B0.66Si0.15Ca0.12Al0.07Ox glass by ML-r2SCAN+rVV10 (remark: a learned potential made the glass) -> ΔEf -2.75 eV atom⁻¹
SiCNH glass (atomic ratio Si:C:N:H = 8:74:8:10, 2.751 g/cc) by ML-r2SCAN+rVV10 (remark: a learned potential made the glass) -> ΔEf 0.36 eV atom⁻¹
amorphous S56Ge36B8 oxide by ML-r2SCAN+rVV10 (remark: a learned potential made the glass) -> ΔEf -1.78 eV atom⁻¹
Si0.75W0.25Ox glass by ML-r2SCAN+rVV10 (remark: a learned potential made the glass) -> ΔEf -2.70 eV atom⁻¹
amorphous Cu83Si17 oxide by ML-r2SCAN+rVV10 (remark: a learned potential made the glass) -> ΔEf -1.53 eV atom⁻¹
Al–Se–S glass (9 at.% Al, 18 at.% Se and 73 at.% S) by ML-r2SCAN+rVV10 (remark: a learned potential made the glass) -> ΔEf -0.11 eV atom⁻¹
B–C glass (3 at.% B and 97 at.% C, 3.262 g/cc) by ML-r2SCAN+rVV10 (remark: a learned potential made the glass) -> ΔEf 0.57 eV atom⁻¹
amorphous As6Se80Te14 by ML-r2SCAN+rVV10 (remark: a learned potential made the glass) -> ΔEf 0.09 eV atom⁻¹
glassy Ti–Nb–B (63 at.% Ti, 14 at.% Nb and 23 at.% B) by ML-r2SCAN (remark: a learned potential made the glass) -> ΔEf -0.15 eV atom⁻¹
amorphous Zn32S62Se6 by ML-r2SCAN+rVV10 (remark: a learned potential made the glass) -> ΔEf -0.43 eV atom⁻¹
B0.47Si0.33Y0.2Ox glass by ML-r2SCAN+rVV10 (remark: a learned potential made the glass) -> ΔEf -2.96 eV atom⁻¹
amorphous Al51Ti49 oxynitride with 44% N by ML-r2SCAN+rVV10 (remark: a learned potential made the glass) -> ΔEf -2.43 eV atom⁻¹